Estimates from a network trained on simulations for materials that may not exist (not first-principles results).

amorphous HfCOH (atomic ratio Hf:C:O:H = 7:59:5:29, 1.895 g/cm3)
functional: ML-r2SCAN with HSE06's shift
remark: a learned potential made the glass; this method failed a lab check
refractive index at 633 nm: 2.309

amorphous Ba–Al–B–O (38.7 at.% Ba, 4.8 at.% Al, 4.3 at.% B and 52.3 at.% O)
functional: ML-r2SCAN with HSE06's shift
remark: a learned potential made the glass; this method failed a lab check
refractive index at 633 nm: 1.929

amorphous P–W–O (25.7 at.% P, 2.5 at.% W and 71.8 at.% O)
functional: ML-r2SCAN with HSE06's shift
remark: a learned potential made the glass; this method failed a lab check
refractive index at 633 nm: 1.636

amorphous Ta–Bi–Zr–O (11.9 at.% Ta, 10.9 at.% Bi, 10.3 at.% Zr and 66.8 at.% O)
functional: ML-r2SCAN with HSE06's shift
remark: a learned potential made the glass; this method failed a lab check
refractive index at 633 nm: 2.246